Estimates, from a fitted model

Columns: ML-estimated Debye characteristic temperature [kelvin]; ML-estimated atomic volume [Å³ per atom]; ML-estimated bulk modulus [GPa]
LaNSi3 | 432 17.4 100
Cr<sub>2</sub>Ge<sub>3</sub>O<sub>12</sub>Sr<sub>3</sub> | 510 12.6 130
BaCr<sub>2</sub>Sb<sub>2</sub> | 217 25 49
AlCeP | 335 23 77
LuOs<sub>3</sub>Si<sub>2</sub> | 323 15.3 240
EuIr<sub>3</sub> | 187 17.6 180
Cr0.52W0.48 | 451 13.7 250
P0.8Si0.2 | 405 18.4 44
LaCo<sub>0.4</sub>B<sub>4</sub>Ru<sub>3.6</sub> | 436 12.5 220
Ba<sub>2</sub>Os<sub>3</sub>Y | 163 25 78
MgYb<sub>2</sub> | 155 34 24
GaSn<sub>2</sub> | 201 25 52
EuMgZn [Pnma, #62] | 209 27 33
CaOs<sub>4</sub>Sb<sub>12</sub> | 268 24 110
Ge<sub>3</sub>NiSr | 321 19.1 77
Ce<sub>3</sub>F<sub>3</sub>O<sub>6</sub>Ta | 381 13.5 140
K2Ga1.9Cu0.1As3 | 229 27 32
Dy<sub>3</sub>Ge<sub>6</sub>Pd<sub>4</sub> | 281 18.1 120
CHfN<sub>2</sub> | 353 12.4 140
Mn<sub>3</sub>Se<sub>6</sub>Si<sub>2</sub> | 200 23 36
Mn0.98Fe0.01Sn0.97Co0.04B2S5.82Se0.18 | 288 19.7 38
PbRh<sub>2</sub>Y<sub>2</sub> | 220 21 100
Nb<sub>3</sub>NiSe<sub>6</sub> | 263 19.4 79
Na<sub>1.22</sub>Al<sub>0.98</sub>Ge<sub>0.78</sub>Ga<sub>0.014</sub> | 284 23 33
VNbWMoTi [Im-3m] | 318 16.0 200
BSi<sub>2</sub> | 777 13.1 140
YbGa2Si | 282 18.8 74
O<sub>6</sub>RbTe<sub>2</sub> | 341 15.0 110
AuGaGd | 227 21 90
Al<sub>2</sub>O<sub>12</sub>Si<sub>3</sub>Zn<sub>3</sub> | 675 9.5 180
CsRb2CoI4Br | 106 43 11
NiSeSi | 399 15.5 120